Machine-learning estimates, not calculations

When interstitial Cr next to interstitial O in diamond cubic Si (space group Fd-3m) is calculated with ML-estimated HSE06, the pair binding energy at total charge 0 is 0.55 eV.
When C on Si's site next to interstitial Co in 4H-SiC is calculated with estimated HSE06 (remark: shallow levels aren't counted), the +2/+1 charge-state transition energy above the VBM is 1.11 eV.
When one H atom in an interstitial position next to one K atom in an interstitial position in sapphire (Al2O3) is calculated with ML-estimated HSE06, the binding energy (positive if they attract) (Fermi level at the valence band's top) is -0.1 eV.
We ran ML-estimated HSE06 on Zn at a site normally held by Zr next to S substituting for O in Hf0.5Zr0.5O2 in hafnia's polar orthorhombic form, with Hf and Zr in alternate (001) planes and found that its binding energy (positive if they attract) (between neutral defects) is 4.03 eV.
When a nearest-neighbor pair of a missing O atom and N at an O site in polar orthorhombic HfO2 is calculated with ML-HSE06 (remark: shallow levels aren't counted), the depth of the +3/+1 level below the CBM is 4.44 eV.
We ran ML-estimated HSE06 on a nearest-neighbor pair of a H_i interstitial and lithium at a silicon site in α-quartz SiO2 (remark: shallow levels aren't counted) and found that its transition level for 0/-1 relative to the VBM is 2.58 eV.
When an Al_B substitution paired with O in place of one N atom in bulk hexagonal BN is calculated with surrogate HSE06, the binding energy of the -1 complex is 3.68 eV.
We ran ML-HSE06 on a Li atom at an interstitial site beside C replacing an O atom in quartz-type GeO2 (remark: shallow levels aren't counted) and found that its +2/+1 charge-state transition energy above the VBM is 1.68 eV.
When the Nb_Zr-Na_i complex in monoclinic ZrO2 (space group P21/c) is calculated with ML-predicted HSE06, the E_B (neutral) is 1.15 eV.
When vacancy-assisted Mo on Ga sites (with V_Ga) [0] in Ga2O3 (space group C2/m) (β-phase) is calculated with ML-r2SCAN, the migration energy is 2.79 eV.
When a vacancy of Si next to interstitial Be in HfSiO4 (space group I41/amd) is calculated with ML-estimated HSE06, the binding energy for all-neutral constituents is 8.94 eV.
We ran estimated HSE06 on the +1 state of Mo_i in Cu2O (space group Pn-3m) (cuprite) and found that its migration barrier is 0.79 eV.